## CdBi2 (I4122)
ML-r2SCAN+rVV10 results
predicted electronic band gap: 0.00 eV